Values estimated by a neural network for materials that may not exist (not calculations)

When monoclinic Au$_{3}$Mn$_{6}$Pd$_{4}$S$_{3}$ (space group P2/m) is calculated with ML-r2SCAN, the fractional change in magnetic moment per fractional change in volume is 0.34.

We ran ML-r²SCAN with HSE06 band edges on a ScGa$_{2}$ contact to c-BN (110) (remark: this method failed a lab check) and found that its hole Schottky barrier is 3.07 eV.

We ran ML-r²SCAN with HSE06 band edges on V on Pt's site in CaPtO3 (space group Pnma) (in the growth that favours it most) (remark: further charges may be stable) and found that its ΔE$_{f}$(q = +2) with the Fermi energy at the VBM is 0.06 eV.

When monoclinic Ca$_{3}$K$_{2}$Na$_{3}$O$_{6}$Rb (space group Pc) is calculated with ML-r²SCAN shifted to the HSE06 gap, the absorption coefficient at 589 nm from direct transitions is 0.0 per μm.

We ran ML-r²SCAN+rVV10 on Ba15Eu2Al3AsI13 (space group I4/m) and found that its volume-specific absorption cross-section σ$_{abs}$/V of a small sphere in H₂O (400–700 nm) is 12.8 μm²/μm³.

When a (11$\bar{2}$0)-oriented rhombohedral AgBr$_{3}$Ge surface (space group R3m) is calculated with ML-r²SCAN+rVV10, the predicted forbidden gap width at the crystal surface is 2.02 eV.

When $\mathrm{Nb_{Ge}}$ in orthorhombic GeO$_{4}$Sn (space group Cmmm) is calculated with ML-r²SCAN, against HSE06's band edges, the trap depth of the deepest defect level, relative to the nearest band edge is 0.51 eV.

When orthorhombic Rh$_{5}$Yb$_{3}$ (space group Cmcm) is calculated with ML-r2SCAN, the unscreened free-electron (Drude) plasma energy is 2.43 eV.

We ran ML-r²SCAN+rVV10 with HSE06 band edges on $\mathrm{Sb_{Se}}$ in monoclinic Ga$_{6}$Se$_{7}$ (space group P2$_{1}$/m) (under the most favorable growth conditions for the defect) (remark: further charges may be stable) and found that its ΔE$_{f}$(q = -1) with the Fermi energy at the VBM is 0.97 eV.

We ran ML-r2SCAN on MgGa2CoNi6Rh2 (space group Pnma) and found that its K is 188 GPa.

We ran ML-r2SCAN on rhombohedral barium yttrium tantalate (space group R$\bar{3}$) and found that its ionic dielectric constant is 34.9.

We ran ML-r²SCAN+rVV10 on rhombohedral gallium oxychloride (space group R$\bar{3}$c) and found that its cohesion energy is 4.16 eV atom⁻¹.

We ran ML-r2SCAN on a (111)-oriented CsCl-type RhZr surface and found that its tensile surface stress τ averaged over in-plane directions is 2.17 N/m.

When C2H12Cl4N4O2PtS2 (space group P-4) is calculated with ML-r²SCAN+rVV10, the net spin moment is 0.000 μB per atom.

When a (010)-oriented orthorhombic CuNSr surface (space group Pnma) is calculated with ML-r2SCAN, the tensile surface stress τ averaged over in-plane directions is 0.77 N/m.

When monoclinic AsP$_{2}$SY$_{4}$ (space group P2/m) is calculated with ML-r2SCAN, the net spin moment is 0.000 μB per atom.